Surrogate-model predictions

{"formula": "alpha-Al2O3", "sg": "R-3c", "case": "Fe on Al's site next to Y on Al's site", "xc": "ML-estimated HSE06", "binding energy evaluated at mid-gap [eV]": 0.17}